ML-r²SCAN gives Ca2 Ga2 Mg1 O12 Si3 [P-1] an energy separation to the next conduction band of 1.81 eV.